Q: What does ML-DFT (r2SCAN) give for a (100)-oriented Mg2V2O7 surface in Fd-3m?
A: The ionization potential is 7.15 eV.

Q: What does ML-r2SCAN+rVV10 give for a (001)-oriented AlS surface in P2_1/c?
A: The ionization potential is 6.14 eV.

Task: estimate the ML-r2SCAN+rVV10 result for a (001)-oriented C9H11NOS surface in P-1.
Answer: ionization potential 5.08 eV

Task: estimate the ML-DFT (r2SCAN) result for a (20-1)-oriented Ag4Sc3(AsSe6O24)(SeO4)2 surface in C2/m.
Answer: ionization potential 6.25 eV

Q: What does ML-r2SCAN+U give for a (001)-oriented Ca3Fe4V6O24 surface in P-1?
A: The ionization potential is 7.04 eV.

Q: What does ML-DFT (r2SCAN) give for a (11-20)-oriented SrBi2Te4 surface in R-3m?
A: The ionization potential is 4.88 eV.

Q: What does ML-DFT (r2SCAN) give for a (10-10)-oriented YAgS2 surface in P6_3/mmc?
A: The ionization potential is 5.99 eV.

Task: estimate the ML-r2SCAN+rVV10 result for a (100)-oriented Y2CaTe4 surface in Pnma.
Answer: ionization potential 5.16 eV